Estimates from a network trained on simulations for known or invented materials (not simulated directly).

At the ML-r2SCAN+rVV10 level, Sc2Se2S in C2/m, no. 12 shows an estimated band gap of 1.04 eV. According to ML-r2SCAN, Sr2Mg8Ga3Sn3 in P4/mmm (remark: without LO-TO splitting) has a highest zone-center phonon of 277 cm⁻¹. According to ML-r2SCAN, ZrSnO4 (120) in Pmn21, no. 31 has a surface energy of 1.42 J/m². According to ML-PBEsol, ScCo2Sn2PbO6 in P3m1, no. 156 has a phonon-limited resistivity at 300 K of 28.4 μΩ cm.